{"formula": "t-HfO2 (100) with a LiAlGe (110) overlayer", "xc": "ML-r2SCAN+rVV10", "remark": "this method failed a lab check", "work of separation [J/m²]": 1.40}
{"formula": "I41md NbP(001) on Im-3m Ra(100)", "xc": "ML-r2SCAN+rVV10", "remark": "this method failed a lab check", "work of separation [J/m²]": 1.75}
{"formula": "Rb2PtS2 (011) with a CoSi (100) overlayer", "xc": "ML-r2SCAN+rVV10", "remark": "this method failed a lab check", "work of separation [J/m²]": 0.77}
{"formula": "TlBr (110) with a PtGe (001) overlayer", "xc": "ML-r2SCAN+rVV10", "remark": "this method failed a lab check", "work of separation [J/m²]": 0.62}
{"formula": "MgGeO3 (110) with a PdF4 (110) overlayer", "xc": "ML-r2SCAN+rVV10", "remark": "this method failed a lab check", "work of separation [J/m²]": 1.08}
{"formula": "Ti3Al (0001) with an In4Sn3O12 (01-1) overlayer", "xc": "ML-r2SCAN+rVV10", "remark": "this method failed a lab check", "work of separation [J/m²]": 4.56}
{"formula": "P42/mnm GeO2(110) on Pm-3m VRh3(100)", "xc": "ML-r2SCAN+rVV10", "remark": "this method failed a lab check", "work of separation [J/m²]": 2.50}
{"formula": "Ti3O (0001) with a Sr2ZnN2 (110) overlayer, coincidence cell 2", "xc": "ML-r2SCAN+rVV10", "remark": "this method failed a lab check", "work of separation [J/m²]": 2.90}